Properties predicted by machine learning for materials that may not exist (not simulated directly):

With ML-r2SCAN with HSE06's shift, we obtain for a-Y–Zr–Ti–O (30.8 at.% Y, 3.8 at.% Zr, 3.8 at.% Ti and 61.5 at.% O) (remark: a learned potential made the glass; this method failed a lab check) an estimated Tauc optical gap of 4.66 eV.